amorphous Ag5Ge18Se51S26 (at.%)
functional: ML-r²SCAN+rVV10
remark: a learned potential made the glass
mass density: 3.96 g/cm^3

amorphous C62Hf16Zr13Si9 oxide
functional: ML-r²SCAN+rVV10
remark: a learned potential made the glass
mass density: 4.08 g/cm^3

amorphous Ba52Y48 oxide
functional: ML-r²SCAN+rVV10
remark: a learned potential made the glass
mass density: 5.23 g/cm^3

amorphous Nb2O5–SiO2 (47.1 mol% Nb2O5, 52.9 mol% SiO2)
functional: ML-r²SCAN+rVV10
remark: a learned potential made the glass
mass density: 3.44 g/cm^3

amorphous As4Te84Se12 (at.%)
functional: ML-r²SCAN+rVV10
remark: a learned potential made the glass
mass density: 5.59 g/cm^3

amorphous Co52Mg14P34 (at.%)
functional: ML-DFT (r2SCAN)
remark: a learned potential made the glass
mass density: 6.06 g/cm^3

amorphous Ca65Y12B23 (at.%)
functional: ML-DFT (r2SCAN)
remark: a learned potential made the glass
mass density: 2.06 g/cm^3

amorphous Zr53Bi24Y12Ti11 oxide
functional: ML-r²SCAN+rVV10
remark: a learned potential made the glass
mass density: 6.19 g/cm^3

amorphous Bi2O3–PbO (52.7 mol% Bi2O3, 47.3 mol% PbO)
functional: ML-r²SCAN+rVV10
remark: a learned potential made the glass
mass density: 8.23 g/cm^3

amorphous Hf0.69Sr0.18Zr0.13O1.39N0.29
functional: ML-r²SCAN+rVV10
remark: a learned potential made the glass
mass density: 8.06 g/cm^3

amorphous Ti51Sr49 oxide
functional: ML-r²SCAN+rVV10
remark: a learned potential made the glass
mass density: 4.16 g/cm^3

amorphous Nb77Ta5Si8B10 (at.%)
functional: ML-DFT (r2SCAN)
remark: a learned potential made the glass
mass density: 8.17 g/cm^3

amorphous Ta2O5–BaO (48.1 mol% Ta2O5, 51.9 mol% BaO)
functional: ML-r²SCAN+rVV10
remark: a learned potential made the glass
mass density: 6.91 g/cm^3

amorphous Co76Ta24 (at.%)
functional: ML-DFT (r2SCAN)
remark: a learned potential made the glass
mass density: 11.78 g/cm^3

amorphous ZnO–In2O3–SnO2–Ga2O3 (80.9 mol% ZnO, 10.1 mol% In2O3, 6.7 mol% SnO2, 2.2 mol% Ga2O3)
functional: ML-r²SCAN+rVV10
remark: a learned potential made the glass
mass density: 5.96 g/cm^3

amorphous Fe37B41Co22
functional: ML-DFT (r2SCAN)
remark: a learned potential made the glass
mass density: 7.17 g/cm^3